Estimated by a model fitted to DFT

crystal  case  method  association energy for Fermi energy at the conduction band edge (positive = bound) [eV]
m-HfO2  K_Hf–V_O complex  ML-HSE06  0.3